* half-Heusler ThNiSn(110) with a NaCl-type TbTe(100) overlayer: ML-r²SCAN+rVV10 with HSE06 band edges (remark: this method failed a lab check; 4f levels left out) φ_Bn -0.05 eV
* cubic C(110) with a B2 LiTl(100) overlayer: ML-r²SCAN+rVV10 with HSE06 band edges (remark: this method failed a lab check) φ_Bn 4.18 eV
* rhombohedral TlBiTe2(01-12) with an α-Al(111) overlayer: ML-r²SCAN+rVV10 with HSE06 band edges (remark: this method failed a lab check) φ_Bn -0.38 eV
* monoclinic InGa3N4(010) [wurtzite (11-20)] with a face-centered cubic Pb(100) overlayer: ML-r²SCAN+rVV10 with HSE06 band edges (remark: this method failed a lab check) φ_Bn 0.43 eV
* Pm-3m TmMg(110) on P-1 Fe3Al2Si3(001): ML-r²SCAN+rVV10 with HSE06 band edges (remark: this method failed a lab check; 4f levels left out) φ_Bn 0.83 eV
* P63/mmc Lu(10-11) on Cc Cu2SiS3(010), fit 2: ML-r²SCAN+rVV10 with HSE06 band edges (remark: this method failed a lab check) φ_Bn 1.07 eV
* orthorhombic perovskite YScO3(001) with a hexagonal Zr(0001) overlayer: ML-r²SCAN+rVV10 with HSE06 band edges (remark: this method failed a lab check) φ_Bn 1.87 eV
* P21/c Pd7Se2(001) on C2/m MnPS3(001): ML-r²SCAN+rVV10 with HSE06 band edges (remark: this method failed a lab check) φ_Bn 0.91 eV
* P63/mmc Ti2InN(0001) on P212121 KAs(001): ML-r²SCAN+rVV10 with HSE06 band edges (remark: this method failed a lab check) φ_Bn 0.99 eV
* cubic SiGe(110) with an orthorhombic WP2(021) overlayer: ML-r²SCAN+rVV10 with HSE06 band edges (remark: this method failed a lab check) φ_Bn 0.63 eV
* monoclinic ZrO2(110) with a cubic ZrMo2(111) overlayer: ML-r²SCAN+rVV10 with HSE06 band edges (remark: this method failed a lab check) φ_Bn 0.99 eV
* hexagonal ZnS(10-10) [4H polytype] with a tetragonal Sn(100) overlayer: ML-r²SCAN+rVV10 with HSE06 band edges (remark: this method failed a lab check) φ_Bn 1.66 eV
* Fm-3m ThN(100) on Pbcn CaNb2O6(100): ML-r²SCAN+rVV10 with HSE06 band edges (remark: this method failed a lab check) φ_Bn 0.62 eV
* orthorhombic GeSe(100) with a hexagonal Hf(0001) overlayer: ML-r²SCAN+rVV10 with HSE06 band edges (remark: this method failed a lab check) φ_Bn 0.36 eV
* P213 RhSi(100) on F-43m GaAs(110): ML-r²SCAN+rVV10 with HSE06 band edges (remark: this method failed a lab check) φ_Bn 0.84 eV
* orthorhombic Bi2GeO5(100) with a hexagonal WC(10-10) overlayer: ML-r²SCAN+rVV10 with HSE06 band edges (remark: this method failed a lab check) φ_Bn 0.86 eV